Crystal & Space group & Functional & Estimated band-gap energy [eV] \\
\hline
Mg8PtSc15O32 & Cm & ML-HSE06 & 2.49 \\
K8Fe7Cu9Te2Se14 & Pm & ML-HSE06 & 1.03 \\
CdInPTe & R3m, rhombohedral & ML-HSE06 & 0.81 \\
Ca₃BeFe₂(CO₃)₆ & P-3, trigonal & ML-HSE06 & 3.84 \\
Y₂CrO₅ & Pnma, orthorhombic & ML-HSE06 & 2.98 \\
TiHfRuAl & F-43m, cubic & ML-HSE06 & 0.00 \\
Zn5H12ClN & P21/c & ML-HSE06 & 4.67 \\
PbInCrCl₆ & P312, trigonal & ML-HSE06 & 2.26 \\